Approximate values from a learned model for real and hypothetical materials (not first-principles results).

Calculations on monoclinic Mn$_3$Zn$_4$CoAu$_{16}$ in C2/m, No. 12 with ML-r²SCAN yield a plasmonic quality factor −ε$_1$/ε$_2$ at 633 nm of 0.79.
Calculations on monoclinic LaBeSi$_2$ in C2/m, No. 12 with ML-r²SCAN yield a plasmonic quality factor −ε$_1$/ε$_2$ at 633 nm of 0.01.
Calculations on cubic Y$_3$MnO in Pm$\bar{3}$m, No. 221 with ML-r²SCAN yield a plasmonic quality factor −ε$_1$/ε$_2$ at 633 nm of 0.09.
With ML-r²SCAN, we obtain for orthorhombic La$_4$RhPt$_3$ in Pmm2, No. 25 a plasmonic quality factor −ε$_1$/ε$_2$ at 633 nm of 0.00.
Calculations on monoclinic TaNb$_2$W$_2$Mo$_4$ in C2/m, No. 12 with ML-r²SCAN yield a plasmonic quality factor −ε$_1$/ε$_2$ at 633 nm of 0.10.
Calculations on tetragonal Y$_2$NiAu$_3$Ba$_4$ in P$\bar{4}$m2, No. 115 with ML-r²SCAN yield a plasmonic quality factor −ε$_1$/ε$_2$ at 633 nm of 0.37.
Calculations on orthorhombic Cu$_5$SnZn$_6$ in Cmmm, No. 65 with ML-r²SCAN yield a plasmonic quality factor −ε$_1$/ε$_2$ at 633 nm of 0.81.
With ML-r²SCAN, we obtain for monoclinic Ni$_7$PPt$_3$Rh$_3$ in P2/m, No. 10 a plasmonic quality factor −ε$_1$/ε$_2$ at 633 nm of 0.53.
With ML-r²SCAN, we obtain for tetragonal ZnAg$_6$In$_2$ in P4$_2$/mnm, No. 136 a plasmonic quality factor −ε$_1$/ε$_2$ at 633 nm of 1.45.
With ML-r²SCAN, we obtain for rhombohedral Sn$_4$Ag$_2$Au in R$\bar{3}$m, No. 166 a plasmonic quality factor −ε$_1$/ε$_2$ at 633 nm of 1.19.
With ML-r²SCAN, we obtain for orthorhombic Ba$_3$Mg$_2$AgZr$_2$In in Amm2, No. 38 a plasmonic quality factor −ε$_1$/ε$_2$ at 633 nm of 0.28.
Calculations on rhombohedral YAl$_4$In$_4$Ag$_4$ in R$\bar{3}$m, No. 166 with ML-r²SCAN yield a plasmonic quality factor −ε$_1$/ε$_2$ at 633 nm of 0.51.
Calculations on rhombohedral Mg$_3$Pt$_8$Bi in R3m, No. 160 with ML-r²SCAN yield a plasmonic quality factor −ε$_1$/ε$_2$ at 633 nm of 0.12.
With ML-r²SCAN, we obtain for Zr4Al2PdZn in R-3m a plasmonic quality factor −ε$_1$/ε$_2$ at 633 nm of 0.05.
Calculations on Mg7Bi in P-6m2 with ML-r²SCAN yield a plasmonic quality factor −ε$_1$/ε$_2$ at 633 nm of 1.19.
Calculations on hexagonal Na$_3$Cu$_{14}$S$_6$ in P$\bar{6}$m2, No. 187 with ML-r²SCAN+rVV10 yield a plasmonic quality factor −ε$_1$/ε$_2$ at 633 nm of 0.00.
Calculations on HfVPt6 in P4/mmm with ML-r²SCAN yield a plasmonic quality factor −ε$_1$/ε$_2$ at 633 nm of 0.00.
Calculations on orthorhombic La$_2$Ho$_6$Si$_5$Ni$_5$Sn in Ibam, No. 72 with ML-r²SCAN yield a plasmonic quality factor −ε$_1$/ε$_2$ at 633 nm of 0.00.
Calculations on orthorhombic SrInAg$_3$ in Cmcm, No. 63 with ML-r²SCAN yield a plasmonic quality factor −ε$_1$/ε$_2$ at 633 nm of 1.33.
With ML-r²SCAN, we obtain for rhombohedral Sb$_4$CaMg$_2$ in R$\bar{3}$m, No. 166 a plasmonic quality factor −ε$_1$/ε$_2$ at 633 nm of 0.18.
Calculations on monoclinic Mg$_2$Ag$_5$Ga$_5$ in C2/m, No. 12 with ML-r²SCAN yield a plasmonic quality factor −ε$_1$/ε$_2$ at 633 nm of 1.14.
With ML-r²SCAN, we obtain for Sr8Zn2Rh in C2/m a plasmonic quality factor −ε$_1$/ε$_2$ at 633 nm of 0.72.
Calculations on CaRh2GeBi in P4/nmm with ML-r²SCAN yield a plasmonic quality factor −ε$_1$/ε$_2$ at 633 nm of 0.36.
With ML-r²SCAN, we obtain for K3Ag2Zn2 in Immm a plasmonic quality factor −ε$_1$/ε$_2$ at 633 nm of 1.09.
Calculations on cubic KMg$_{13}$ in Fm$\bar{3}$c, No. 226 with ML-r²SCAN yield a plasmonic quality factor −ε$_1$/ε$_2$ at 633 nm of 2.12.
With ML-r²SCAN, we obtain for hexagonal YPd$_3$Be$_2$ in P6/mmm, No. 191 a plasmonic quality factor −ε$_1$/ε$_2$ at 633 nm of 0.51.
With ML-r²SCAN+rVV10, we obtain for monoclinic Y$_2$Ge$_2$Pd$_{10}$Se$_9$ in P2$_1$/m, No. 11 a plasmonic quality factor −ε$_1$/ε$_2$ at 633 nm of 0.00.
With ML-r²SCAN, we obtain for CaAgRh2Ga4 in R-3m a plasmonic quality factor −ε$_1$/ε$_2$ at 633 nm of 0.59.
With ML-r²SCAN, we obtain for V3In2 in R-3m a plasmonic quality factor −ε$_1$/ε$_2$ at 633 nm of 0.00.
With ML-r²SCAN, we obtain for hexagonal CuZr$_4$N$_2$Bi in P$\bar{6}$m2, No. 187 a plasmonic quality factor −ε$_1$/ε$_2$ at 633 nm of 0.19.
Calculations on orthorhombic V$_6$As$_3$Se in Aem2, No. 39 with ML-r²SCAN+rVV10 yield a plasmonic quality factor −ε$_1$/ε$_2$ at 633 nm of 0.02.
Calculations on tetragonal Cu$_9$Au$_2$Zn in P4/mmm, No. 123 with ML-r²SCAN yield a plasmonic quality factor −ε$_1$/ε$_2$ at 633 nm of 2.00.